Estimated by a model fitted to DFT

ML-estimated r2SCAN+rVV10 run on NdCd(110) [Pm-3m]/BiFeO3(11-20) [R3c] interface (remark: this method failed a lab check: work of separation) finished: work of separation W_sep = 3.51 J m⁻²
ML-estimated r2SCAN+rVV10 run on film of Ir(001) on B-terminated MoB2(0001) (remark: this method has passed no lab check, and failed one on pairs that react) finished: work of separation W_sep = 4.98 J m⁻²